# Predictions of a model fitted to DFT for known or invented materials (not calculations)

At the ML-r2SCAN+U level, a (010)-oriented surface of cadmium niobium oxide (Cd2Nb2O7) [C2/m] (from the bulk band edges) shows an ionization potential (IP) of 7.09 eV. At the ML-hybrid DFT (HSE06) level, a (001)-oriented surface of Fr3 H1 O8 Se2 [P21/m] (from the bulk band edges) shows an ionization potential (IP) of 6.97 eV. At the ML-r2SCAN+rVV10 level, a (101)-oriented surface of bismuth thallium sulfide (BiTlS) [Pnma] (from the bulk band edges) shows an ionization potential (IP) of 4.36 eV. According to ML-hybrid DFT (HSE06), the (100) surface of Na6Mg(SO4)4 [P21/c] (from the bulk band edges) has an ionization potential (IP) of 7.82 eV. At the ML-r2SCAN+U level, a (110)-oriented surface of Al2 Ga1 Li3 Nb2 O12 [C2/c] (from the bulk band edges) shows an ionization potential (IP) of 6.86 eV. According to ML-hybrid DFT (HSE06), a (001)-oriented surface of gadolinium tin oxide (Gd6Sn4O17) [P2/c] (from the bulk band edges) has an ionization potential (IP) of 6.46 eV. At the ML-hybrid DFT (HSE06) level, the (0001) surface of K2SrTa6Cl18 [R-3] (from the bulk band edges) shows an ionization potential (IP) of 5.11 eV. At the ML-r2SCAN+rVV10 level, a (021)-oriented surface of potassium thulium cadmium telluride (KTmCdTe3) [Cmcm] (from the bulk band edges) (remark: 4f levels left out) shows an ionization potential (IP) of 4.74 eV.